Machine-learning estimates, not calculations

gallium nitride, Y-for-Ga substitution adjacent to a Hf-for-Ga substitution by ML-predicted HSE06 hybrid DFT => complex binding energy (positive if bound) for Hf<sub>Ga</sub><sup>+</sup> + Y<sub>Ga</sub><sup>0</sup> → (Hf<sub>Ga</sub>-Y<sub>Ga</sub>)<sup>+</sup> 0.07 eV
alpha-quartz silica, Se-for-O substitution adjacent to a F-for-O substitution by estimated HSE06 hybrid DFT => complex binding energy (positive if bound) for Fermi level at the valence band maximum -0.7 eV
cubic scandium oxide (Ia-3), Mg-for-Sc substitution adjacent to a La-for-Sc substitution by surrogate HSE06 hybrid DFT => complex binding energy (positive if bound) for neutral pair from neutral constituents 0.37 eV
boron nitride (F-43m), F in an interstitial position adjacent to a Ga-for-B substitution by surrogate HSE06 hybrid DFT => complex binding energy (positive if bound) for Ga<sub>B</sub><sup>0</sup> + F<sub>i</sub><sup>-</sup> → (Ga<sub>B</sub>-F<sub>i</sub>)<sup>-</sup> 0.5 eV
silicon, Cu in an interstitial position adjacent to a Si vacancy by ML-estimated HSE06 hybrid DFT => complex binding energy (positive if bound) for V<sub>Si</sub><sup>0</sup> + Cu<sub>i</sub><sup>+</sup> → (V<sub>Si</sub>-Cu<sub>i</sub>)<sup>+</sup> 1.22 eV
wurtzite AlN (P63mc), As on N's site next to Sc on Al's site by ML-HSE06 hybrid DFT => complex binding energy (positive if bound) for As<sub>N</sub><sup>2+</sup> + Sc<sub>Al</sub><sup>0</sup> → (As<sub>N</sub>-Sc<sub>Al</sub>)<sup>2+</sup> 0.4 eV
c-indium oxide, S-for-O substitution adjacent to a S-for-O substitution by ML-predicted HSE06 hybrid DFT => complex binding energy (positive if bound) for neutral pair from neutral constituents 0.21 eV
2H-tungsten disulfide, Si-for-S substitution adjacent to a Se-for-S substitution by estimated HSE06 hybrid DFT => complex binding energy (positive if bound) for Se<sub>S</sub><sup>0</sup> + Si<sub>S</sub><sup>2-</sup> → (Se<sub>S</sub>-Si<sub>S</sub>)<sup>2-</sup> -0.02 eV
diamond-cubic Ge (Fd-3m), P on Ge's site next to S on Ge's site by ML-HSE06 hybrid DFT => complex binding energy (positive if bound) for P<sub>Ge</sub><sup>+</sup> + S<sub>Ge</sub><sup>0</sup> + 2 e⁻ → (P<sub>Ge</sub>-S<sub>Ge</sub>)<sup>-</sup> 0.94 eV
α-alumina (R-3c), interstitial O adjacent to a Cl-for-O substitution by surrogate HSE06 hybrid DFT => complex binding energy (positive if bound) for neutral pair from neutral constituents 4.41 eV
2H-molybdenum disulfide, Sc-for-Mo substitution adjacent to a Br-for-S substitution by estimated HSE06 hybrid DFT => complex binding energy (positive if bound) for neutral pair from neutral constituents 2.17 eV
magnesium oxide, interstitial Mg adjacent to a Re-for-Mg substitution by surrogate HSE06 hybrid DFT => complex binding energy (positive if bound) for Re<sub>Mg</sub><sup>3+</sup> + Mg<sub>i</sub><sup>2+</sup> → (Re<sub>Mg</sub>-Mg<sub>i</sub>)<sup>5+</sup> -2.35 eV
hafnon (hafnium silicate), Sn-for-Si substitution adjacent to a Si-on-Hf antisite defect by ML-estimated HSE06 hybrid DFT => complex binding energy (positive if bound) for Si<sub>Hf</sub><sup>-</sup> + Sn<sub>Si</sub><sup>2-</sup> → (Si<sub>Hf</sub>-Sn<sub>Si</sub>)<sup>3-</sup> 0.93 eV
monoclinic hafnium oxide (P2<sub>1</sub>/c), N in an interstitial position adjacent to F in an interstitial position by surrogate HSE06 hybrid DFT => complex binding energy (positive if bound) for F<sub>i</sub><sup>-</sup> + N<sub>i</sub><sup>3-</sup> → (F<sub>i</sub>-N<sub>i</sub>)<sup>4-</sup> -0.1 eV
CaF2 (Fm-3m), Al on Ca's site next to Be on Ca's site by ML-predicted HSE06 hybrid DFT => complex binding energy (positive if bound) for Fermi level in the middle of the gap 0.45 eV
InGaZnO4 (P2/m), Ga on Zn's site next to W on In's site, an ordered alloy by surrogate HSE06 hybrid DFT => complex binding energy (positive if bound) for Ga<sub>Zn</sub><sup>+</sup> + W<sub>In</sub><sup>3+</sup> → (Ga<sub>Zn</sub>-W<sub>In</sub>)<sup>4+</sup> -0.88 eV
baddeleyite (zirconia), N-for-O substitution adjacent to an In-for-Zr substitution by ML-estimated HSE06 hybrid DFT => complex binding energy (positive if bound) for Fermi level at the host's own trapped hole's level 1.26 eV
β-Ga2O3 (C2/m), C on O's site next to Sc on Ga's site by ML-HSE06 hybrid DFT => complex binding energy (positive if bound) for neutral pair from neutral constituents -0.63 eV
alpha-quartz germanium dioxide, Li in an interstitial position adjacent to Li in an interstitial position by ML-estimated HSE06 hybrid DFT => complex binding energy (positive if bound) for neutral pair from neutral constituents 2.66 eV
zinc-blende InP (F-43m), Sb on In's site next to Ta on In's site by ML-predicted HSE06 hybrid DFT => complex binding energy (positive if bound) for Fermi level in the middle of the gap -0.47 eV
cadmium telluride, Re-for-Cd substitution adjacent to a Nb-for-Cd substitution by surrogate HSE06 hybrid DFT => complex binding energy (positive if bound) for neutral pair from neutral constituents 0.01 eV
gallium arsenide, N in an interstitial position adjacent to a Te-for-As substitution by estimated HSE06 hybrid DFT => complex binding energy (positive if bound) for neutral pair from neutral constituents 1.22 eV
bromellite (beryllium oxide), C in an interstitial position adjacent to a Li-for-Be substitution by ML-estimated HSE06 hybrid DFT => complex binding energy (positive if bound) for Li<sub>Be</sub><sup>-</sup> + C<sub>i</sub><sup>2+</sup> → (Li<sub>Be</sub>-C<sub>i</sub>)<sup>+</sup> 2.01 eV
HZO (Pc), Lu-for-Zr substitution adjacent to a Ga-for-Zr substitution, an ordered alloy by surrogate HSE06 hybrid DFT => complex binding energy (positive if bound) for neutral pair from neutral constituents 0.86 eV
4H-silicon carbide, Zn-for-C substitution adjacent to a Mg-for-Si substitution by surrogate HSE06 hybrid DFT => complex binding energy (positive if bound) for neutral pair from neutral constituents 2.33 eV
rutile tin dioxide, Li in an interstitial position adjacent to a Zn-for-Sn substitution by ML-estimated HSE06 hybrid DFT => complex binding energy (positive if bound) for Zn<sub>Sn</sub><sup>0</sup> + Li<sub>i</sub><sup>+</sup> → (Zn<sub>Sn</sub>-Li<sub>i</sub>)<sup>+</sup> 0.58 eV
carbon (Fd-3m), Cl in an interstitial position adjacent to substitutional Ga by surrogate HSE06 hybrid DFT => complex binding energy (positive if bound) for Ga<sub>C</sub><sup>0</sup> + Cl<sub>i</sub><sup>+</sup> → (Ga<sub>C</sub>-Cl<sub>i</sub>)<sup>+</sup> 1.64 eV
rutile (titanium dioxide), Be in an interstitial position adjacent to a F-for-O substitution by ML-predicted HSE06 hybrid DFT => complex binding energy (positive if bound) for F<sub>O</sub><sup>+</sup> + Be<sub>i</sub><sup>2+</sup> → (F<sub>O</sub>-Be<sub>i</sub>)<sup>3+</sup> -0.04 eV
aluminum arsenide, H in an interstitial position adjacent to a Cu-for-Al substitution by ML-HSE06 hybrid DFT => complex binding energy (positive if bound) for Fermi level at the valence band maximum 0.59 eV
zinc oxide, La-for-Zn substitution adjacent to a C-for-Zn substitution by ML-HSE06 hybrid DFT => complex binding energy (positive if bound) for Fermi level at the valence band maximum -0.33 eV
zincblende SiGe, Mg-for-Ge substitution adjacent to an As-for-Si substitution, an ordered alloy by estimated HSE06 hybrid DFT => complex binding energy (positive if bound) for neutral pair from neutral constituents 1.85 eV
tetragonal strontium titanate, La-for-Ti substitution adjacent to a Ca-for-Ti substitution by ML-estimated HSE06 hybrid DFT => complex binding energy (positive if bound) for neutral pair from neutral constituents 0.23 eV